Predictions of a model fitted to DFT for materials that may not exist (not calculations):

ML-hybrid DFT (HSE06) gives antisite phosphorus on the sodium sublattice (P_Na) in KNaLiB6AsP12 in P-1 (remark: further charges may be stable) an ε(0/+) − Ev of 0.83 eV.
ML-r2SCAN+rVV10 gives the (110) facet of RbAlS2 in I4/mcm an ionization potential (IP) of 3.50 eV.
ML-r2SCAN+rVV10 with HSE06 band edges predicts that the IrO2 (110)/MoS2 monolayer contact (remark: this method failed a lab check) has an n-type Schottky barrier of 1.25 eV.
ML-HSE06 with spin–orbit coupling predicts that the Al0.5625Ga0.4375As0.9375Sb0.0625/GaSb0.6875As0.3125 interface on a (001) GaSb substrate (remark: this method failed a lab check) has an Ev(Al0.5625Ga0.4375As0.9375Sb0.0625) - Ev(GaAs0.3125Sb0.6875) of -0.43 eV.
ML-DFT (r2SCAN) gives Ba6Zn2CuAsPt2 in Amm2 an αV/3 at 300 K of 16.1 10⁻⁶/K.
ML-DFT (r2SCAN) gives TiGa3 on top of N-terminated diamond (111) an interface energy per unit area of 4.43 J/m^2.
ML-GW (G0W0@r2SCAN) predicts that bismuth orthosilicate (Bi4Si3O12) in Pc has a predicted VBM–CBM gap of 5.46 eV.
ML-DFT (r2SCAN) gives silver metaphosphate (AgPO3) in C2/m (remark: without LO-TO splitting) a highest phonon wavenumber at q = 0 (without LO–TO splitting) of 1201 cm⁻¹.
ML-DFT (r2SCAN) predicts that ordered Cd0.2Zn0.8O in I-4 has an electronic contribution to the dielectric constant of 4.98.
ML-DFT (r2SCAN) predicts that Zn2PtAl in R-3m has a free-carrier plasma frequency of 6.96 eV.
ML-r2SCAN+rVV10 gives TaSe3 (001)/Sc2Te3 (001) (remark: this method failed a lab check) an ideal work of separation of 0.35 J/m^2.
ML-r2SCAN+rVV10 gives PrMg4BeSb3S11 in P-1 a modulus of rigidity of 24.9 GPa.